Formula, Space group, Theory, Result
PbCo2(PO4)2, "P21/m, monoclinic", ML-r2SCAN+U, elastic constant (C11) 150 GPa
Sr2ScPt4Si3, "P-4m2, tetragonal", ML-r²SCAN, width of hyperbolic range 0.000 eV